Properties predicted by machine learning for real and hypothetical materials (not calculations)

Sn4AsS8I2 (space group P-1), (01-1) face by ML-r2SCAN+rVV10 -> ionization potential 5.74 eV
FeSrLiF6 (space group P212121), (120) face by ML-PBEsol -> ionization potential 6.89 eV